README: all listed values are machine-learned estimates of what the stated method would give and should not be cited as calculations or measurements. Some random noise has been added.

Note that the surrogate HSE06 neutral complex binding energy for a defect pair in SiGe, ordered as zinc blende (the real alloy is random) with Mg occupying one Si site next to an interstitial O atom is 0.6 eV.
Our surrogate HSE06 estimate of the pair binding energy (neutral charge states, negative if unbound) for CdTe containing a single Ta atom replacing Cd and Cl occupying one Te site as nearest neighbours is 0.5 eV.
Entry for a film of Pt(111) on Pt-ended delafossite-type PtCoO2(0001) with S at a dose of 1.3e15 cm^-2 at the interface (remark: this method has passed no lab check, and failed one on pairs that react): surrogate r2SCAN+rVV10 relaxed adhesion energy (work per area to split the interface, minimized over which surface keeps the impurity) = 1.6 J/m2.
The surrogate HSE06 functional places the pair binding energy (neutral charge states, negative if unbound) for a substitutional Ga atom immediately neighbouring Ru substituting for Si in Si at 0.2 eV.
If surrogate HSE06 is used for a complex of a single F interstitial and a single Zn atom replacing Si at nearest-neighbour separation in Si (Fd-3m), the resulting neutral-pair binding energy is about 1.69 eV.
This section concerns the Cu (fcc)/SiGe(110) interface with the Zn-on-Si substitution (remark: an idealized interface), whose bulk-to-interface transfer energy (dopant energy at the best interface site minus that in the semiconductor) in surrogate r2SCAN is -0.7 eV.
Property: relaxed interfacial work of separation; system: Pd(111) on rock salt-type TiN(001) with H at 0.20 monolayer coverage between them (remark: not checked against measurements); surrogate r2SCAN value: 1.49 J/m².
In the case of one Br atom in place of a host O atom as a nearest neighbour of the Al monovacancy in Al2O3 (C2/m), the neutral binding energy (referenced to the two isolated neutral defects, positive if pairing is favoured) from surrogate HSE06 is 7.8 eV.
Evaluating the defect-pair binding energy (all species neutral, positive for attraction) for an extra Sc atom between lattice sites directly beside La at a site normally held by Sn in litharge-type SnO with surrogate HSE06 gives 0.4 eV.
The predicted segregation energy (negative when the best interface site is more stable than a site inside the semiconductor) for Zr at an interstitial site at the plane of contact between ScSi and Ge(001) (remark: an idealized interface), using surrogate r2SCAN, is -2.99 eV.
